Properties predicted by machine learning for possibly hypothetical materials (not first-principles results).

Calculations on Cmcm Zr3AlN(001) on Pm-3m MgPd(100) with ML-r2SCAN+rVV10 (remark: this method failed a lab check) yield a work of separation of 3.65 J/m².
With ML-r2SCAN meta-GGA, we obtain for amorphous SiO2/HfO2 with a mixed-oxide dipole layer (50% Ac, 50% Tl, 3.6×10¹⁴ cations/cm²) (remark: a learned potential made the glass; this method failed a lab check; the HfO2 is largely crystalline) a threshold shift of -0.909 V.
With ML-r2SCAN with HSE06's shift, we obtain for amorphous B94Ge6 oxide (remark: a learned potential made the glass; this method failed a lab check) a predicted Tauc gap of 7.10 eV.
With ML-r2SCAN+rVV10, we obtain for Au3Ag3Ge10P12 [#5] a predicted band gap of 0.48 eV.
Calculations on LaMg3P3 (lanthanum magnesium phosphide) [#148] with ML-r2SCAN meta-GGA yield an electronic permittivity of 8.1.
Calculations on amorphous Ta0.8Al0.11Ga0.09O2.3 with ML-r2SCAN meta-GGA (remark: a learned potential made the glass) yield a static dielectric constant of 15.9.
Calculations on Rb2Mo9S11 (rubidium molybdenum sulfide) [#167] with ML-GGA-PBEsol yield a phonon-limited resistivity at 300 K of 274 μΩ cm.
With ML-r2SCAN meta-GGA, we obtain for a (100)-oriented surface of Ta9Al2V4B15 (tantalum aluminum vanadium boride) [#58] a work function of 4.45 eV.
With ML-r2SCAN meta-GGA, we obtain for a (21-30)-oriented surface of cobalt diboride (CoB2) [#191] a surface energy of 2.08 J/m2.
Calculations on a bilayer of AgC2Se2O6F6 with ML-r2SCAN+rVV10 (remark: this method failed a lab check) yield a work of separation of 0.195 J/m².
With ML-HSE06+SOC, we obtain for the interface of Zn0.875Cd0.125O with Mg0.0625Cd0.125Zn0.8125O, strained to GaN (0001) (remark: this method failed a lab check) an electron barrier from the first layer into the second of 0.09 eV.
Calculations on Ag and Si on each other's sites in Ag2SiO3 [P212121] (charge: 0) with ML-r2SCAN meta-GGA yield an energy to exchange two nearby atoms of 4.75 eV.
With ML-r2SCAN+rVV10 with HSE06 band edges, we obtain for I4/mmm indium (101) on top of R-3m potassium lanthanum sulfide (10-14) (remark: this method failed a lab check) an electron barrier of 0.93 eV.
With ML-r2SCAN+rVV10, we obtain for amorphous Zn0.42Ge0.3Nb0.22Ga0.06O1.66 (remark: a learned potential made the glass) a Young's modulus of 78 GPa.
Calculations on a (001)-oriented surface of ErCoC (erbium cobalt carbide) [#131] with ML-r2SCAN meta-GGA yield a surface energy of 2.22 J/m2.
With ML-GGA-PBEsol, we obtain for Ta2ThAlC (tantalum thorium aluminum carbide) [#123] an energy of formation of -0.30 eV/atom.
With ML-r2SCAN+rVV10 with HSE06 band edges, we obtain for the indium monoselenide monolayer/palladium (111) interface (remark: this method failed a lab check) an electron barrier of 0.65 eV.
With ML-r2SCAN meta-GGA, we obtain for amorphous B22Fe74Zr4 (remark: a learned potential made the glass; the modulus is about 15% above a fully relaxed glass's) a Young's modulus of 173 GPa.
With ML-r2SCAN with HSE06's shift, we obtain for amorphous Ga6Se88S6 (remark: a learned potential made the glass; this method failed a lab check) a predicted Tauc gap of 1.40 eV.
With ML-r2SCAN meta-GGA, we obtain for the Ta-Pd-Zn compound TaPd6Zn5 [#65] a plasma frequency of 3.96 eV.
With ML-HSE06 hybrid DFT, we obtain for interstitial In in LiCaMgInTe4 [I-4] (remark: further charges may be stable) a transition level above valence band (+1/0) of 2.26 eV.
With ML-HSE06 hybrid DFT, we obtain for Sr2InAlO5 [I4/mmm] a predicted band gap of 3.39 eV.
With ML-r2SCAN+rVV10, we obtain for amorphous Ag17Si6Se77 (remark: a learned potential made the glass) a formation energy of -0.01 eV/atom.
With ML-r2SCAN meta-GGA, we obtain for an isolated Cu solute atom in fcc scandium a heat of solution from its element of 0.19 eV.
Calculations on amorphous Al0.76Si0.24O1.62 with ML-r2SCAN meta-GGA (remark: a learned potential made the glass) yield a formation energy of -3.06 eV/atom.
Calculations on Cd2Si6Mo3O23 [P-1] with ML-r2SCAN meta-GGA yield a bulk modulus of 47.0 GPa.
With ML-r2SCAN+rVV10, we obtain for the Ni-Bi-Pt-Rh compound Ni9Bi3Pt6Rh2 [#127] a predicted band gap of 0.00 eV.
With ML-r2SCAN+rVV10 with HSE06 band edges, we obtain for Fm-3m LiI(100) on P42/mnm SnO2(110), fit 4 a valence offset (film less substrate) of 2.25 eV.
With ML-r2SCAN+U, we obtain for CaMnOsO6 (calcium manganese osmium oxide) [#11] a hole mass of 4.9 m_e.
Calculations on RuNb38N39 (ruthenium niobium nitride) [#47] with ML-r2SCAN meta-GGA yield a predicted band gap of 0.00 eV.
With ML-r2SCAN meta-GGA, we obtain for an AlHf/a-HfSiO4 stack (remark: a learned potential made the glass; this method failed a lab check) an effective work function of 3.93 eV.
With ML-r2SCAN+rVV10 with HSE06 band edges, we obtain for Pnnm OsAs2 (101) covered by P21/c lanthanum oxyorthosilicate (10-1) a valence offset (film less substrate) of -2.82 eV.